Rough figures, taken from calculations and perturbed at random

## alpha-Al2O3 [R-3c], Zn on Al's site next to a vacancy of O
approximate HSE06 results
remark: at or just beyond a band edge in HSE06
trap depth Ec − Et (-1/-2): -0.54 eV